ML estimates for possibly hypothetical materials

With ML-HSE, we obtain for the (010) surface of AgAl11O17 (Cmcm) (from the bulk band edges) an ionization potential of 7.65 eV. Calculations on the (0001) surface of Li12MnO7 (R-3m) (from the bulk band edges) with ML-r2SCAN+U yield an ionization potential of 2.83 eV. Calculations on MnTi₂₅O₅₂ (100) (I4̄, #82) (from the bulk band edges) with ML-r2SCAN+U yield an ionization potential of 7.42 eV. With ML-r2SCAN+rVV10, we obtain for Cu(IO₃)₂·2H₂O (102̄) (P2₁/c, #14) (from the bulk band edges) an ionization potential of 6.36 eV. With ML-HSE, we obtain for MnBr₂·4H₂O (100) (P2₁/c, #14) (from the bulk band edges) an ionization potential of 6.56 eV. With ML-r²SCAN, we obtain for the (010) surface of CdPuO4 (Pmc21) (from the bulk band edges) an ionization potential of 6.29 eV. With ML-r2SCAN+rVV10, we obtain for Rb₂GdYS₄ (101̄2) (R3̄m, #166) (from the bulk band edges) an ionization potential of 4.82 eV. Calculations on Gd₂CoMnO₆ (112̄0) (R3̄, #148) (from the bulk band edges) with ML-r2SCAN+U yield an ionization potential of 5.84 eV.